Machine-learning estimates, not calculations

formula	theory	remark	W_sep [J m⁻²]
Fm-3m Au(100) on Fm-3m Ag(111)	ML-predicted r2SCAN+rVV10	-	2.38
Co2MnSi(110) on a CoPt(001) substrate	ML-predicted r2SCAN+rVV10	-	4.45
Ta5Si3(211) on a Ti(10-10) substrate	ML-predicted r2SCAN+rVV10	-	4.54
Rh(100) on a Li3Sb(111) substrate	ML-predicted r2SCAN+rVV10	this method failed a lab check: work of separation	2.33
Sc(0001)–YB6(111) (calcium hexaboride type) interface	ML-predicted r2SCAN+rVV10	this method has passed no lab check, and failed one on pairs that react	3.08
TiRu(110) on a ScPtSb(110) substrate	ML-predicted r2SCAN+rVV10	this method failed a lab check: work of separation	3.81
monoclinic MoTe2(001) on a LuNbO4(22-1) substrate	ML-predicted r2SCAN+rVV10	this method failed a lab check: work of separation	0.42
KMgH3(110) on a SrS(100) substrate	ML-predicted r2SCAN+rVV10	-	0.47
AgIn5Se8(001) on a ZnGa2O4(100) substrate	ML-predicted r2SCAN+rVV10	-	0.61
SrPd2(100) on a TlCl(110) substrate	ML-predicted r2SCAN+rVV10	this method failed a lab check: work of separation	1.25
Ti3AlN(110) on a Ru(0001) substrate	ML-predicted r2SCAN+rVV10	-	5.12
body-centered cubic W(110) on a CoSn2(110) substrate	ML-predicted r2SCAN+rVV10	-	3.27
Pnnm PtGe2(110) on Pna21 BiInO3(010)	ML-predicted r2SCAN+rVV10	this method failed a lab check: work of separation	1.28
CoGa(111) on a Nb2Se3(10-1) substrate	ML-predicted r2SCAN+rVV10	-	1.74
I4/mcm W2B(211) on Cmcm Pd3S(001)	ML-predicted r2SCAN+rVV10	-	3.62
P6/mmm LaGa2(0001) on I4/mmm Bi2O2Se(103)	ML-predicted r2SCAN+rVV10	this method failed a lab check: work of separation	2.71
I4/mmm Ba3In2O6(001) on F-43m ZrCoBi(110)	ML-predicted r2SCAN+rVV10	-	1.62
Amm2 KNbO3(100) on F-43m VFeSb(100)	ML-predicted r2SCAN+rVV10	-	1.21
Ru(10-10) on a MoSi2(110) substrate	ML-predicted r2SCAN+rVV10	-	4.87
LiO(0001) on a hexagonal GaN(0001)A substrate	ML-predicted r2SCAN+rVV10	-	1.77
P4/mcc TaTe4(110) on Cmcm YGe(111)	ML-predicted r2SCAN+rVV10	-	1.05
Cu(111) on a PrAlO3(01-12) substrate	ML-predicted r2SCAN+rVV10	this method failed a lab check: work of separation	1.07
TaC(100) on a LaSe(100) substrate	ML-predicted r2SCAN+rVV10	-	1.46
Cu3Al(100) on a tetragonal GeO2(101) substrate	ML-predicted r2SCAN+rVV10	this method failed a lab check: work of separation	1.92